{"formula": "a-SiO2/a-HfO2 (oxide layer: 75% Pr + 25% Ta)", "xc": "ML-DFT (r2SCAN)", "remark": "a learned potential made the glass; this method failed a lab check; the HfO2 is largely crystalline", "threshold voltage shift [V]": -0.45}
{"formula": "a-SiO2/a-HfO2 (oxide layer: 75% Ba + 25% In)", "xc": "ML-DFT (r2SCAN)", "remark": "a learned potential made the glass; this method failed a lab check; the HfO2 is largely crystalline", "threshold voltage shift [V]": -1.15}
{"formula": "amorphous SiO2/HfO2 stack with a layer of cerium oxide at a cation areal density of 10.9×10¹⁴ cm⁻²", "xc": "ML-DFT (r2SCAN)", "remark": "a learned potential made the glass; this method failed a lab check; the HfO2 is largely crystalline", "threshold voltage shift [V]": -0.49}
{"formula": "a-SiO2/a-HfO2 (oxide layer: 50% B + 50% V)", "xc": "ML-DFT (r2SCAN)", "remark": "a learned potential made the glass; this method failed a lab check; the HfO2 is largely crystalline", "threshold voltage shift [V]": -0.19}